* CsKB4O7 (Pnn2): ML-r2SCAN+rVV10 magnetic moment 0.000 μB/atom
* ordered CrCoSn0.25Ge1.75 (P-3m1): ML-DFT-r2SCAN magnetic moment 0.120 μB/atom
* Li2SrMnSi2O8 (P2_1/c): ML-r2SCAN+U magnetic moment 0.001 μB/atom
* Ba4CaPa3O12 (Im-3m): ML-DFT-r2SCAN magnetic moment 0.047 μB/atom